1. Mg₂AlB₆ in No. 55: ML-r2SCAN meta-GGA bulk modulus 165 GPa
2. ordered Rb₂.₅Na₀.₅As in No. 194: ML-r2SCAN+rVV10 bulk modulus 13.2 GPa
3. Pb₂MnCl₆ in No. 14: ML-r2SCAN+rVV10 bulk modulus 27.2 GPa
4. KAg3Sc4S8 in P63: ML-r2SCAN meta-GGA bulk modulus 63 GPa